Approximate values from a learned model for known or invented materials (not first-principles results):

At the ML-r²SCAN+rVV10 level, cubic Ge(110) on orthorhombic LaAsTe(100) shows a shortest interfacial contact distance of 2.6 angstrom.

At the ML-r²SCAN+U level, F6 In3 Mn1 (space group Pmn21, no. 31) shows a largest local moment of 4 Bohr magnetons.

According to ML-r²SCAN with spin–orbit coupling, AgMg2AlS4 (space group I-42m) has a r2SCAN-calculated gap including spin-orbit effects of 3.1 eV.

According to ML-r²SCAN, Co1 H1 (space group P63/mmc, no. 194) has a volume of 7.6 Å^3/atom.